Output of a DFT surrogate for known or invented materials:

Sr6Mn2Fe3B3O17 (P21) by ML-r²SCAN+U and HSE06 => total (electronic + ionic) dielectric constant 15.5
Cr₃Hf₂Mg₂₀N₁₉ (#6) by ML-r²SCAN and HSE06 => total (electronic + ionic) dielectric constant 14.8
F₂K₅S₄V (#38) by ML-r2SCAN => total (electronic + ionic) dielectric constant 6.8
LaGeBO5 (P31) by ML-r2SCAN => total (electronic + ionic) dielectric constant 11.8
CdO₁₁Ta₄ (#182) by ML-r²SCANh => total (electronic + ionic) dielectric constant 47.8
SrY4O7 (Cmcm) by ML-r²SCAN+U, with HSE06's ε∞ => total (electronic + ionic) dielectric constant 19.7
Ca₂O₇V₂ (#2) by ML-r2SCAN => total (electronic + ionic) dielectric constant 11.9
MgFeHfVO6 (P1) by ML-r²SCAN+U, with HSE06's ε∞ => total (electronic + ionic) dielectric constant 18.5